Machine-learning estimates, not calculations

ML-predicted r²SCAN+rVV10 predicts that P63/mmc ScTe(10-13) grown on F-43m NiMnSb(111) has a work of separation of 2.12 J/m^2.
ML-predicted r²SCAN+rVV10 predicts that P-6m2 MoP(10-11) grown on P-3m1 TiTe2(0001) has a work of separation of 1.2 J/m^2.